Estimated by a model fitted to DFT

ML-predicted HSE06 run on β-Ga2O3, Sc_Ga-Sr_Ga complex finished: pair binding energy for a Fermi level at mid-gap = 0.05 eV
ML-HSE06 run on wurtzite GaN [P63mc], Cd on Ga's site next to K on Ga's site finished: binding energy for all-neutral constituents = 0.75 eV
estimated HSE06 run on monoclinic ZrO2 [P21/c], complex of Si at a site normally held by Zr and As substituting for Zr at nearest-neighbour separation finished: binding energy (positive if they attract) (between neutral defects) = 0.5 eV
ML-estimated HSE06 run on polar orthorhombic HfO2 [Pca21], Al on Hf's site next to P on Hf's site finished: neutral complex dissociation energy = 4.18 eV
surrogate HSE06 run on HfZrO4 [Pc], nearest-neighbour configuration of the C_O substitutional defect and S occupying one O site, an ordered alloy finished: charge-neutral pair binding energy = 1.56 eV